Estimates, from a fitted model

For each compound: ML-estimated C12 [gigapascals]; ML-estimated thermal conductivity k [W/(m K)]; ML-estimated rigidity modulus [GPa]; ML-estimated bulk modulus [GPa]
Fe0.8Mn0.2 is 111 27.9 81 140
Pt0.06Os0.94 is 237 75 256 400
Cs0.79Rb1.21 is 2.29 23.8 0.82 2.3
MgAg0.99Pd0.01 is 57 171 28.2 66
Cu4N (No. 221) is 74 3.34 46.0 120
Hg3AuI9 is 11.3 0.435 6.1 14
Cs3CuAl2Cl11 is 8.2 0.73 5.8 12
Ge4Tb3B10Ni29 is 137 11.7 81 190
CsMgCdH5 is 14.4 1.54 15.1 21
F2 is 3.57 2.33 3.52 4.0
Al1.7Ga0.3O3 is 158 11.3 139 240
COW is 192 24.4 148 310
N1.7Bi0.3 is 21.3 2.41 15.8 24
HfSe1.4O0.6 is 54 3.11 38.6 72
Br2KRb is 6.0 2.06 7.1 14
V0.6Nb0.4 is 129 17.8 39.9 170